Estimates, from a fitted model

For the model, Sr3B6Ir8 gets an ML-estimated Debye temperature of 300 kelvins.
Keep in mind that the ML-estimated Debye temperature θ_D of Sr2Mn2Fe2NiO2 (I4/mmm, No. 139) is 283 K.
fwiw the ML-estimated Debye temperature θ_D of Al5Ni2 is 579 K
Exercise 4. Use the fact that the ML-estimated characteristic Debye temperature of ZrPt2 is 190 kelvins.
HfIrGe [Pnma, No. 62] has a room-temperature ML-estimated Debye temperature of 342 K.
By comparison, the ML-estimated Debye temperature of SmNi2C2 is 381 K.
RT ML-estimated Debye temperature of Cu4ErAu: 280 K
Recall that the ML-estimated Debye temperature of Ni2BiTe2 is 158 K.
Typical ML-estimated Debye temperature of NbCr2P2: 520 K